Machine-learning estimates

Formula & Space group & Case & Theory & Remark & Result \\
\hline
Mg$_{4}$Be$_{12}$Te$_{15}$Se & R3m, rhombohedral & (31$\bar{4}$2) slab & ML-r2SCAN & - & surface energy σ 0.45 J m⁻² \\
Ge5Si11 & P1 & N on Ge's site & ML-r²SCAN with HSE06 band edges & further charges may be stable & acceptor ionization energy (0/-1) 0.69 eV \\
CsNiF4 & C2/m & - & ML-HSE06 & - & estimated band-gap energy 3.30 eV \\
Li2V3Co8Si3B8 & P42/mmc & neutral Co vacancy, Co-rich & ML-r2SCAN & - & formation energy 1.57 eV \\
TiO$_{2}$ & I4$_{1}$/amd, tetragonal & O-site Cl (ClO) & ML-r²SCAN with HSE06 band edges & further charges may be stable & E(+1/0) - E$_{VBM}$ 3.69 eV \\
rhombohedral ZnGeO$_{3}$(0001)/cubic Xe(100) junction & - & - & ML-r²SCAN+rVV10 with HSE06 band edges & - & valence band offset ΔE$_{v}$ (positive if lower in Xe) 0.80 eV \\
CdBa2O3 & Cc & (010) surface & ML-r²SCAN+rVV10 & - & ionization potential (IP) 3.41 eV \\
Bi$_{2}$In$_{4}$O$_{9}$ & P$\bar{3}$c1, trigonal & Bi on the In site (BiIn), in the growth limit that most favours this defect & ML-r²SCAN with HSE06 band edges & further charges may be stable & defect formation energy with E$_{F}$ halfway between the VBM and CBM 0.47 eV \\
non-crystalline S$_{13}$Ge$_{83}$Te$_{4}$ & - & - & ML-r²SCAN with HSE06's shift & a learned potential made the glass; this method failed a lab check & estimated E$_{g}$ (Tauc) 0.39 eV \\
Ba2ZnUS6 & Fm-3m & (110) surface, from the bulk band edges & ML-r²SCAN+U & - & ionization potential (IP) 5.95 eV \\
non-crystalline Si$_{0.77}$Zr$_{0.18}$B$_{0.05}$O$_{1.802}$N$_{0.115}$ & - & - & ML-r²SCAN+rVV10 & a learned potential made the glass & E-modulus 72 GPa \\
NaMgScMoO$_{6}$ & C2, monoclinic & - & ML-r2SCAN & - & formation energy per atom -2.73 eV atom⁻¹ \\